{"formula": "Y12Si3Bi3WC4", "sg": "Cmcm", "xc": "an ML model of the bands' velocities (r2SCAN, with PBEsol's spin-orbit correction)", "Drude plasma frequency calculated with r2SCAN [eV]": 1.54}
{"formula": "Rh3Pt4Pd4Zn2Mn3", "sg": "Fmm2", "xc": "ML-r2SCAN", "ω_p [eV]": 2.96}
{"formula": "BiY2S", "sg": "R-3m", "xc": "ML-r2SCAN+rVV10", "ω_p [eV]": 3.78}
{"formula": "Fe4EuC4", "sg": "P42/n", "xc": "ML-r2SCAN", "ω_p [eV]": 1.23}